Estimates, from a fitted model

Table. ML-estimated thermal conductivity [W/(m K)].
Ba2LiCaZn4Sb5: 1.11
K5TlF8: 1.54
Sn3GeTe5: 0.83
PrNiSb: 7.3
CaMg(GeO3)2: 5.4
Er11Ga4In9: 10.1
GaHg3Cl9: 0.462
ScPdBi: 4.82